# Approximate values from a learned model for real and hypothetical materials (not simulated directly)

Calculations on a substitutional Cl impurity at the O site in PbTeO₃ [P4₁] with ML-HSE06 (remark: further charges may be stable) yield a transition level above valence band (0/-1) of 2.73 eV.

With ML-HSE06, we obtain for a substitutional N impurity at the O site in LiC₂O₂ [C2/m] (remark: further charges may be stable) a transition level above valence band (0/-1) of 2.60 eV.

Calculations on a substitutional Te impurity at the O site in CsNaO [I4/mmm] with ML-HSE06 (remark: further charges may be stable) yield a transition level above valence band (0/-1) of 3.52 eV.

Calculations on Mo on Zn's site in ZnSe [R3m] with ML-DD-RSH-CAM (remark: further charges may be stable) yield a transition level above valence band (0/-1) of 3.08 eV.

Calculations on a substitutional Mg impurity at the Y site in YN [Fm-3m] with ML-r²SCAN with HSE06 band edges (remark: further charges may be stable) yield a transition level above valence band (0/-1) of 0.00 eV.

With ML-HSE06, we obtain for Mn on Ni's site in NiGa7Al24N32 [Cm] (remark: further charges may be stable) a transition level above valence band (0/-1) of 2.71 eV.

Calculations on Rb on the As site in Rb₂AgAs [Cmcm] with ML-r²SCAN with HSE06 band edges (remark: further charges may be stable) yield a transition level above valence band (0/-1) of 1.48 eV.

Calculations on a Rh vacancy defect in RhTeP [P2₁/c] with ML-r²SCAN with HSE06 band edges (remark: further charges may be stable) yield a transition level above valence band (0/-1) of 0.34 eV.

With ML-DD-RSH-CAM, we obtain for Te vacancy in Cs2AlCoTe2Se [P-1] (remark: further charges may be stable) a transition level above valence band (0/-1) of 2.36 eV.

Calculations on a F interstitial in HgBrF₄ [I4/mcm] with ML-HSE06 (remark: further charges may be stable) yield a transition level above valence band (0/-1) of 1.26 eV.

With ML-r²SCAN+rVV10 with HSE06 band edges, we obtain for a substitutional Ga impurity at the Nd site in CsNdMgTe₃ [Cmcm] (remark: further charges may be stable; 4f levels left out) a transition level above valence band (0/-1) of 1.65 eV.

With ML-HSE06, we obtain for a N vacancy defect in chalcopyrite BeGeN₂ (remark: further charges may be stable) a transition level above valence band (0/-1) of 3.79 eV.

Calculations on a substitutional Li impurity at the Mg site in Cu₂MgGeTe₄ [I-42m] with ML-HSE06 (remark: further charges may be stable) yield a transition level above valence band (0/-1) of 0.04 eV.

Calculations on Se on the Zn site in MgZn₃Se₄ [P-43m] with ML-r²SCAN with HSE06 band edges (remark: further charges may be stable) yield a transition level above valence band (0/-1) of 1.97 eV.

Calculations on Li on Zn's site in ZnGa2GeN4 [I-42m] with ML-DD-RSH-CAM (remark: further charges may be stable) yield a transition level above valence band (0/-1) of 0.84 eV.

With ML-r²SCAN with HSE06 band edges, we obtain for interstitial Sc in Sc2O2S [P63/mmc] (remark: further charges may be stable) a transition level above valence band (0/-1) of 3.02 eV.

Calculations on a substitutional P impurity at the Se site in Ba₂B₄Se₁₃ [P2₁/c] with ML-DD-RSH-CAM (remark: further charges may be stable) yield a transition level above valence band (0/-1) of 1.10 eV.

Calculations on a substitutional Ni impurity at the Y site in Y₂O₂S [P-3m1] with ML-r²SCAN with HSE06 band edges (remark: further charges may be stable) yield a transition level above valence band (0/-1) of 0.82 eV.

With ML-r²SCAN+rVV10 with HSE06 band edges, we obtain for Cs vacancy in Cs3GaSb2 [P63/mmc] (remark: further charges may be stable) a transition level above valence band (0/-1) of 0.32 eV.

With ML-DD-RSH-CAM, we obtain for a Si vacancy defect in Si₉O₁₇Te [P2₁] (remark: further charges may be stable) a transition level above valence band (0/-1) of 3.24 eV.

With ML-DD-RSH-CAM, we obtain for a Te vacancy defect in In₂TeSe₂ [I4₁md] (remark: further charges may be stable) a transition level above valence band (0/-1) of 2.19 eV.

With ML-r²SCAN with HSE06 band edges, we obtain for a substitutional In impurity at the Sn site in Ba₃Sn₂ [P4₃2₁2] (remark: further charges may be stable) a transition level above valence band (0/-1) of 0.35 eV.

Calculations on a substitutional K impurity at the Ba site in Ba₂Mg₃F₁₀ [C2/m] with ML-r²SCAN with HSE06 band edges (remark: further charges may be stable) yield a transition level above valence band (0/-1) of 2.37 eV.

With ML-HSE06, we obtain for Si on V's site in LaVO4 [I41/amd] (remark: further charges may be stable) a transition level above valence band (0/-1) of 1.06 eV.

With ML-HSE06, we obtain for a substitutional N impurity at the O site in KCa₄(BO₃)₃ [Ama2] (remark: further charges may be stable) a transition level above valence band (0/-1) of 2.47 eV.

Calculations on a substitutional Mn impurity at the Si site in ZrSiO₄ [I4₁/amd] with ML-HSE06 (remark: further charges may be stable) yield a transition level above valence band (0/-1) of 2.42 eV.

Calculations on a substitutional Mg impurity at the Al site in Ga₂AlN₃ [Imm2] with ML-DD-RSH-CAM (remark: further charges may be stable) yield a transition level above valence band (0/-1) of 0.93 eV.

Calculations on a substitutional Li impurity at the Hg site in HgZn₂Te₃ [Cc] with ML-r²SCAN+rVV10 with HSE06 band edges (remark: further charges may be stable) yield a transition level above valence band (0/-1) of 0.01 eV.

With ML-r²SCAN with HSE06 band edges, we obtain for an interstitial H atom in YF₃ [P6₃/m] (remark: further charges may be stable) a transition level above valence band (0/-1) of 7.15 eV.

With ML-r²SCAN with HSE06 band edges, we obtain for a Ta interstitial in LaTaO₄ [C2/c] (remark: further charges may be stable) a transition level above valence band (0/-1) of 4.72 eV.

Calculations on a substitutional Rh impurity at the S site in BaCu₂SnS₄ [P3₁21] with ML-HSE06 (remark: further charges may be stable) yield a transition level above valence band (0/-1) of 1.02 eV.

With ML-DD-RSH-CAM, we obtain for a substitutional As impurity at the Te site in BaTe₃ [P-42₁m] (remark: further charges may be stable) a transition level above valence band (0/-1) of 0.58 eV.